Surrogate-model predictions

When the Ru(10$\bar{1}$0) [P6$_{3}$/mmc]/ZrS(001) [P4/nmm] interface is calculated with ML-predicted r2SCAN+rVV10, the ideal work of separation (W$_{sep}$) is 2.54 J/m^2. When a film of Cd(0001) on Si-terminated RuSi(111) is calculated with ML-predicted r2SCAN+rVV10 (remark: this method has passed no lab check, and failed one on pairs that react), the separation work is 1.41 J/m^2. We ran ML-predicted r2SCAN+rVV10 on Fd-3m PrMg2(111) on Pm-3m FeRh(110) and found that its ideal work of separation (W$_{sep}$) is 2.66 J/m^2. When the WN(0001) [P$\bar{6}$m2]/Nb$_{3}$Si(100) [P4$_{2}$/n] interface is calculated with ML-predicted r2SCAN+rVV10, the ideal work of separation (W$_{sep}$) is 5.42 J/m^2. We ran ML-predicted r2SCAN+rVV10 on the NbIr$_{3}$(111) [Pm$\bar{3}$m]/Pt$_{6}$Si$_{5}$(001) [P2$_{1}$/m] interface and found that its ideal work of separation (W$_{sep}$) is 4.35 J/m^2. We ran ML-predicted r2SCAN+rVV10 on Pmmn Ag3Sn(100) on Im-3m Mo(100) and found that its ideal work of separation (W$_{sep}$) is 3.24 J/m^2. We ran ML-predicted r2SCAN+rVV10 on the Ir$_{3}$Si$_{4}$(100) [Pnma]/Bi$_{2}$OS$_{2}$(001) [P4/nmm] interface (remark: this method failed a lab check: work of separation) and found that its ideal work of separation (W$_{sep}$) is 1.07 J/m^2. When the Y$_{2}$BiO$_{2}$(103) [I4/mmm]/LaCuO$_{2}$(01$\bar{1}$2) [R$\bar{3}$m] interface is calculated with ML-predicted r2SCAN+rVV10 (remark: this method failed a lab check: work of separation), the ideal work of separation (W$_{sep}$) is 1.1 J/m^2. We ran ML-predicted r2SCAN+rVV10 on the LiPd(10$\bar{1}$0) [P$\bar{6}$m2]/BaNb$_{4}$O$_{6}$(001) [P4/mmm] interface and found that its ideal work of separation (W$_{sep}$) is 2.02 J/m^2. When P6/mmm ZrB2(10-11) on Fm-3m Li2O(111) is calculated with ML-predicted r2SCAN+rVV10 (remark: this method failed a lab check: work of separation), the ideal work of separation (W$_{sep}$) is 0.98 J/m^2. When the AgGaSe$_{2}$(101) [I$\bar{4}$2d]/InGaAs$_{2}$(100) [P$\bar{4}$m2] [zincblende (110)] interface is calculated with ML-predicted r2SCAN+rVV10, the ideal work of separation (W$_{sep}$) is 0.59 J/m^2. We ran ML-predicted r2SCAN+rVV10 on the ScAl$_{3}$(110) [Pm$\bar{3}$m]/Ga$_{2}$AsP(100) [P$\bar{4}$m2] [zincblende (110)] interface (remark: this method failed a lab check: work of separation) and found that its ideal work of separation (W$_{sep}$) is 2.01 J/m^2. We ran ML-predicted r2SCAN+rVV10 on the Ag$_{2}$O(100) [Pn$\bar{3}$m]/Si$_{2}$CN$_{4}$(100) [Aea2] interface and found that its ideal work of separation (W$_{sep}$) is 1.66 J/m^2. When a film of Y(0001) on LaScO$_{3}$(100) is calculated with ML-predicted r2SCAN+rVV10 (remark: this method failed a lab check: a work of adhesion's change between two substrates), the separation work is 1.98 J/m^2. When P-6m2 TaN(11-20) on P-6m2 NbN(10-11) is calculated with ML-predicted r2SCAN+rVV10, the ideal work of separation (W$_{sep}$) is 4.06 J/m^2. When I4/mcm RbN3(001) on F-43m AgI(100) is calculated with ML-predicted r2SCAN+rVV10, the ideal work of separation (W$_{sep}$) is 0.64 J/m^2. We ran ML-predicted r2SCAN+rVV10 on a film of Re(0001) on CeO$_{2}$(111) (remark: this method failed a lab check: a work of adhesion's change between two substrates) and found that its separation work is 2.22 J/m^2. When the Rh$_{2}$S$_{3}$(010) [Pbcn]/Rh$_{2}$O$_{3}$(001) [Pbcn] interface is calculated with ML-predicted r2SCAN+rVV10, the ideal work of separation (W$_{sep}$) is 1.67 J/m^2. We ran ML-predicted r2SCAN+rVV10 on a film of Sr(001) on TiO2-terminated BaTiO$_{3}$(001) (remark: this method failed a lab check: a work of adhesion's change between two substrates) and found that its separation work is 2.19 J/m^2. When the Fe$_{3}$O$_{4}$(100) [Fd$\bar{3}$m]/Cu$_{3}$TaSe$_{4}$(110) [P$\bar{4}$3m] interface is calculated with ML-predicted r2SCAN+rVV10 (remark: this method failed a lab check: work of separation), the ideal work of separation (W$_{sep}$) is 0.72 J/m^2. We ran ML-predicted r2SCAN+rVV10 on P63/mmc CuAlO2(10-10) on Fm-3m RbF(100) and found that its ideal work of separation (W$_{sep}$) is 0.28 J/m^2. We ran ML-predicted r2SCAN+rVV10 on the Mo$_{2}$N(001) [I4$_{1}$/amd]/V$_{2}$AlC(0001) [P6$_{3}$/mmc] interface and found that its ideal work of separation (W$_{sep}$) is 4.75 J/m^2. We ran ML-predicted r2SCAN+rVV10 on the MoB$_{2}$(10$\bar{1}$1) [R$\bar{3}$m]/AlSb(110) [F$\bar{4}$3m] interface (remark: this method failed a lab check: work of separation) and found that its ideal work of separation (W$_{sep}$) is 2.12 J/m^2. We ran ML-predicted r2SCAN+rVV10 on Fm-3m Au(100) on P6322 Ni3N(10-11) and found that its ideal work of separation (W$_{sep}$) is 3.45 J/m^2. When Im-3m W(100) on C2/m MgV2O6(001) is calculated with ML-predicted r2SCAN+rVV10 (remark: this method failed a lab check: work of separation), the ideal work of separation (W$_{sep}$) is 2.84 J/m^2. We ran ML-predicted r2SCAN+rVV10 on the Sm$_{2}$O$_{2}$S(0001) [P$\bar{3}$m1]/P(010) [Cmce] interface and found that its ideal work of separation (W$_{sep}$) is 0.37 J/m^2. When the ThRh$_{3}$(111) [Pm$\bar{3}$m]/AgGaSe$_{2}$(103) [I$\bar{4}$2d] interface is calculated with ML-predicted r2SCAN+rVV10 (remark: this method failed a lab check: work of separation), the ideal work of separation (W$_{sep}$) is 2.49 J/m^2. When P63/mmc Cd(10-10) on Cmcm TiSi2(001) is calculated with ML-predicted r2SCAN+rVV10, the ideal work of separation (W$_{sep}$) is 1.36 J/m^2. We ran ML-predicted r2SCAN+rVV10 on the TiW(111) [Fd$\bar{3}$m] [bcc (111)]/LaMg(100) [Pm$\bar{3}$m] interface and found that its ideal work of separation (W$_{sep}$) is 2.95 J/m^2. When a film of Pb(111) on β-silicon nitride-structured Si$_{3}$N$_{4}$(10$\bar{1}$0) is calculated with ML-predicted r2SCAN+rVV10 (remark: this method failed its lab check), the separation work is 0.7 J/m^2. We ran ML-predicted r2SCAN+rVV10 on Im-3m K(110) on P6/mmm ThIr5(10-10) and found that its ideal work of separation (W$_{sep}$) is 1.67 J/m^2. When the CrB(111) [Cmcm]/La$_{2}$O$_{2}$Se(0001) [P$\bar{3}$m1] interface is calculated with ML-predicted r2SCAN+rVV10 (remark: this method failed a lab check: work of separation), the ideal work of separation (W$_{sep}$) is 1.21 J/m^2.